Machine-learning estimates, not calculations

ML-predicted r2SCAN+rVV10 gives a Pb (111) [Fm-3m]/CuAl (001) [C2/m] stack an ideal work of separation (W_sep) of 1.82 J/m2.
ML-predicted r2SCAN+rVV10 gives P-3m1 Ti2O(0001) on I4/mmm Ba4As2O(001) (remark: this method failed a lab check: work of separation) an ideal work of separation (W_sep) of 1.49 J/m2.
ML-predicted r2SCAN+rVV10 gives an Ag (110) [Fm-3m]/Ta2Si (112) [I4/mcm] stack an ideal work of separation (W_sep) of 2.61 J/m2.
ML-predicted r2SCAN+rVV10 predicts that a Ta2AlC (0001) [P63/mmc]/TiAlN2 (001) [P4/mmm] [rock salt (100)] stack has an ideal work of separation (W_sep) of 3.29 J/m2.
ML-predicted r2SCAN+rVV10 predicts that a Na (111) [Im-3m]/AlGaAs2 (100) [P-4m2] [zincblende (110)] stack (remark: this method failed a lab check: work of separation) has an ideal work of separation (W_sep) of 0.86 J/m2.
ML-predicted r2SCAN+rVV10 gives an IrO2 (101) [P42/mnm]/LiO (0001) [P63/mmc] stack (remark: this method failed a lab check: work of separation) an ideal work of separation (W_sep) of 0.8 J/m2.
ML-predicted r2SCAN+rVV10 predicts that a HgCdTe2 (100) [P-4m2] [zincblende (110)]/KBr (110) [Fm-3m] stack has an ideal work of separation (W_sep) of 0.45 J/m2.
ML-predicted r2SCAN+rVV10 gives a Cs2O (0001) [R-3m]/AgYTe2 (101) [P-421m] stack an ideal work of separation (W_sep) of 0.33 J/m2.
ML-predicted r2SCAN+rVV10 gives a Cu (100) [Fm-3m]/LiCl (100) [Fm-3m] stack (remark: this method failed a lab check: work of separation) an ideal work of separation (W_sep) of 0.43 J/m2.
ML-predicted r2SCAN+rVV10 gives a Pd3Sn (110) [Pm-3m]/ZrW2 (110) [Fd-3m] stack an ideal work of separation (W_sep) of 5.18 J/m2.
ML-predicted r2SCAN+rVV10 gives an InTe (111) [Fm-3m]/MoN (11-20) [P63mc] stack an ideal work of separation (W_sep) of 1.75 J/m2.
ML-predicted r2SCAN+rVV10 gives Pbcn CaNb2O6(100) on P63mc InN(10-10) an ideal work of separation (W_sep) of 1.21 J/m2.
ML-predicted r2SCAN+rVV10 gives Imma MgB7(011) on C2/m SrBi2O4(100) an ideal work of separation (W_sep) of 0.87 J/m2.
ML-predicted r2SCAN+rVV10 gives Fm-3m TaC(100) on Pmn21 Te2SO7(010) (remark: this method failed a lab check: work of separation) an ideal work of separation (W_sep) of 0.7 J/m2.
ML-predicted r2SCAN+rVV10 gives Fm-3m Al(110) on Pna21 BeSiN2(010) (remark: this method failed a lab check: work of separation) an ideal work of separation (W_sep) of 1.87 J/m2.
ML-predicted r2SCAN+rVV10 gives Fm-3m Al(100) on Fd-3m SrPd2(100) an ideal work of separation (W_sep) of 3.16 J/m2.
ML-predicted r2SCAN+rVV10 predicts that P-62m Pd2Ge(10-10) on I-42d CuBSe2(101) (remark: this method failed a lab check: work of separation) has an ideal work of separation (W_sep) of 1.64 J/m2.
ML-predicted r2SCAN+rVV10 predicts that Ce (001) on NiGe (210) (remark: this method has passed no lab check, and failed one on pairs that react) has a separation work of 3.04 J/m2.
ML-predicted r2SCAN+rVV10 gives a PdCoO2 (0001) [R-3m]/BaAg2 (011) [Imma] stack an ideal work of separation (W_sep) of 3.04 J/m2.
ML-predicted r2SCAN+rVV10 predicts that a ScRh3 (100) [Pm-3m]/NbC (100) [Fm-3m] stack has an ideal work of separation (W_sep) of 3.61 J/m2.
ML-predicted r2SCAN+rVV10 predicts that Pmmn Cu3Al(001) on Fm-3m Ca(111) has an ideal work of separation (W_sep) of 2.17 J/m2.
ML-predicted r2SCAN+rVV10 gives Fd-3m MgIn2S4(100) on P4/nmm WO3(001) an ideal work of separation (W_sep) of 0.94 J/m2.
ML-predicted r2SCAN+rVV10 predicts that a Cu2CdGeTe4 (001) [I-42m]/PbS (110) [Fm-3m] stack has an ideal work of separation (W_sep) of 0.66 J/m2.
ML-predicted r2SCAN+rVV10 predicts that a Fe (110) [Im-3m]/V3B4 (110) [Immm] stack has an ideal work of separation (W_sep) of 4.65 J/m2.
ML-predicted r2SCAN+rVV10 gives a Nb2C (201) [Pnma]/AlN (10-10) [P63mc] stack (remark: this method failed a lab check: work of separation) an ideal work of separation (W_sep) of 2.73 J/m2.
ML-predicted r2SCAN+rVV10 predicts that P21/m ZrTe3(001) on Imma NiFe2O4(100) [spinel (110)] (remark: this method failed a lab check: work of separation) has an ideal work of separation (W_sep) of 0.53 J/m2.
ML-predicted r2SCAN+rVV10 predicts that P6/mmm SrAg5(11-21) on Pnma Sr2Sn(100) (remark: this method failed a lab check: work of separation) has an ideal work of separation (W_sep) of 1.22 J/m2.
ML-predicted r2SCAN+rVV10 gives a Ni2Si (100) [Pnma]/Zr2Se (110) [Pnnm] stack an ideal work of separation (W_sep) of 3.94 J/m2.
ML-predicted r2SCAN+rVV10 predicts that a ScSb (100) [Fm-3m]/Cr3C2 (100) [Pnma] stack has an ideal work of separation (W_sep) of 2.68 J/m2.
ML-predicted r2SCAN+rVV10 predicts that an Ac (100) [Fm-3m]/ZrSe3 (001) [P21/m] stack (remark: this method failed a lab check: work of separation) has an ideal work of separation (W_sep) of 1.9 J/m2.
ML-predicted r2SCAN+rVV10 predicts that P63mc AlN(11-20) on Pmmn CrSBr(001) has an ideal work of separation (W_sep) of 0.26 J/m2.
ML-predicted r2SCAN+rVV10 predicts that Sr (111) on Li3PO4 (110) (remark: this method failed a lab check: a work of adhesion's change between two substrates) has a separation work of 0.42 J/m2.